Approximate values from a learned model for known or invented materials (not first-principles results)

| crystal | method | remark | mean bond length [Å] |
|---|---|---|---|
| non-crystalline 74.4SnO2·11.1In2O3·14.4WO3 | ML-r2SCAN+rVV10 | a learned potential made the glass | 2.058 |